Estimated by a model fitted to DFT

Calculations on the 1NN complex of an extra Ga atom between lattice sites with one F atom in an interstitial position in monoclinic Ga2O3 with ML-predicted HSE06 yield a binding energy associated with F_i(0) + Ga_i(+3) → F_i–Ga_i(+3) of 0.38 eV.